Surrogate-model predictions for materials that may not exist

ML-DFT (r2SCAN) run on a-Ta60Al28Ni12 (remark: a learned potential made the glass; the modulus is about 15% above a fully relaxed glass's) finished: Young modulus = 155 GPa
ML-DFT (r2SCAN) run on Sn2SeO4(110) [I-42d, No. 122], from the bulk band edges finished: IP = 6.0 eV